Machine-learning estimates, not calculations

formula	theory	remark	W_sep [J/m2]
PtSe2(0001)/LaCuO2(01-12) junction	ML-r²SCAN+rVV10	this method failed a lab check: work of separation	0.49
Fm-3m HgPo(100) on Fm-3m YH2(111)	ML-r²SCAN+rVV10	-	1.86
P63/m Ti3Se4(10-10) on Im-3m Cr(110)	ML-r²SCAN+rVV10	-	2.03
Cu(110)/La2GeI2(0001) junction	ML-r²SCAN+rVV10	this method failed a lab check: work of separation	0.55